Estimates, from a fitted model

Columns: ML-estimated cell parameter c [Å]; ML-estimated thermal conductivity κ [W/(m K)]; ML-estimated bulk modulus B [GPa]; ML-estimated rigidity modulus [gigapascals]
InB2Ir2 [I4/mmm]: 9.8 17.7 220 90
hexagonal Sn3S5 [P63/mcm, #193]: 11.2 1.43 31 19
tetragonal Er2Ga9CoGe2 [P4/nmm, #129]: 12.1 18.8 80 41
tetragonal SRh2O6 [P42/mnm, #136]: 8.7 8.3 150 56
rhombohedral KZrO2 [R-3m, #166]: 16.3 27.2 110 63
tetragonal Pt2Co [I4/mcm, #140]: 5.8 54 240 90
tetragonal K1.8Rb0.2H4OsO6 [I4/mmm, #139]: 8.5 1.37 28 13
hexagonal PCuSn0.98Si0.02 [P63mc, #186]: 10.8 3.45 67 35
tetragonal Ca3Ho2S5I2 [I4/mmm, #139]: 20.8 1.57 42 24
rhombohedral Na2GeTe2O6 [R-3m, #166]: 15.8 1.81 46 26
hexagonal Pr2Ca3Cu9As7 [P-6, #174]: 4.42 5.2 80 42
tetragonal Mn0.3Co0.7Sb2O4 [P42/mbc, #135]: 6.5 2.23 52 20
rhombohedral Ba3Gd4O9 [R3, #146]: 22.9 1.50 100 49
hexagonal TeP2Au [P63/mmc, #194]: 13.0 2.36 62 26
tetragonal PrB2Pd2C [I4/mmm, #139]: 11.3 14.0 170 66
hexagonal Cs3Ta3(SbO6)2 [P-62m, #189]: 9.7 0.99 71 40
tetragonal Na5NiS0.85W0.15O2 [P4/mmm, #123]: 9.7 2.56 36 18
tetragonal CdRu5As [P4/mmm, #123]: 7.3 13.6 210 68
trigonal DyZnAgSb2 [P-3m1, #164]: 6.9 1.47 57 28
NaCuBi [P4/nmm]: 9.8 13.9 34 16
hexagonal V0.63Ta0.37B2 [P6/mmm, #191]: 3.38 66 280 240
TiGaPO6 [P42nm]: 6.7 4.03 130 72
tetragonal Cu1.66Ga10.34Yb [I4/mmm, #139]: 8.8 28.2 74 35
K2CdSnTe4 [I-42m]: 7.2 0.64 17 10